Crystal	Symmetry	Case	Method	Remark	Result
ordered Sr0.5Ca0.5As	P-62m	-	ML-r2SCAN+rVV10	-	predicted electronic band gap 0.22 eV
NaSn2S3	Immm	(103) surface	ML-RPBE	-	work function φ 4.38 eV
CsTi5Te8	C2/m	(110) surface	ML-r2SCAN+rVV10	-	work function φ 3.76 eV
CeMo6Se8	R-3	-	ML-r²SCAN	without LO-TO splitting	highest optical phonon frequency at Γ 311 cm^-1
MgGeO3	R-3	(01-12) surface, from the bulk band edges	ML-HSE06	-	VBM depth below vacuum 8.04 eV
Al3Ge2Te2Pt7	P1	-	ML-r²SCAN	-	G 41.3 GPa
ordered ZrSi0.5Sn1.5Se6	C2	-	ML-r2SCAN+rVV10	-	predicted electronic band gap 0.97 eV
Li5GaI8	I-4m2	-	ML-r2SCAN+rVV10	-	effective mass of a hole (m*h) 1.68 m₀
Rb8KYZr3Sb4As4	C2	-	ML-r²SCAN	-	predicted electronic band gap 0.98 eV
Zr6Ga6Po3W2S28	P-1	-	ML-r2SCAN+rVV10	-	isotopically pure average lattice thermal conductivity at 300 K (r2SCAN, BTE) 2.80 W/(m·K)
La4Y3Sc9Te24	P-43n	-	ML-r²SCAN	-	ΔHf -1.56 eV/atom
LaMgVO5	P2_1/c	-	ML-HSE06	-	predicted electronic band gap 4.73 eV
Mg3MnO4	Pmmm	(112) surface	ML-RPBE	-	DFT-RPBE adsorption energy E_ads of H 0.72 eV
ω-Hf	-	isolated Co impurity	ML-r²SCAN	-	E_sol relative to the pure solute element 0.99 eV
RhO2 in contact with In2AsP(001)	-	-	ML-r²SCAN	-	interfacial energy γ -2.69 J/m²
non-crystalline Mg0.36N0.18H0.46 (1.956 g/cm3)	-	-	ML-r2SCAN+rVV10	a learned potential made the glass	energy of formation -0.65 eV/atom
Si/amorphous Nb0.9Al0.1O2.4 interface	-	-	ML-r2SCAN with hybrid band edges	a learned potential made the glass; this method failed a lab check	conduction band offset (CBO, barrier for electrons) 0.19 eV
Sr3GeSe4	I-43m	-	ML-r2SCAN+rVV10	-	predicted electronic band gap 2.40 eV
non-crystalline Ta0.69Si0.16Ge0.11W0.04O2.385	-	-	ML-r2SCAN+rVV10	a learned potential made the glass	mass density 6.22 g/cc
β-In0.25Ga1.75O3/β-LuGaO3 on β-Ga2O3(001)	-	-	an ML model of a dielectric-dependent hybrid + SOC	this method failed a lab check	ΔEv (β-In0.25Ga1.75O3 relative to β-LuGaO3) -0.22 eV
a-Fe0.75Co0.17B0.08	-	-	ML-r²SCAN	a learned potential made the glass; the modulus is about 15% above a fully relaxed glass's	E-modulus 155 GPa
GaAs0.125Sb0.875/AlAs0.5Sb0.5 on InP0.75Sb0.25(001)	-	-	ML-HSE06 + SOC	this method failed a lab check	ΔEc (AlAs0.5Sb0.5 relative to GaAs0.125Sb0.875) 0.21 eV
Sc2Ru5AlSi2	Fmm2	-	ML-r²SCAN	-	compression modulus 200 GPa
CdAs2	I4_122	H in an interstitial position, growth conditions most conducive to defect formation	ML-r2SCAN+rVV10 with HSE06 band edges	further charges may be stable	defect formation enthalpy with the Fermi energy at midgap 1.18 eV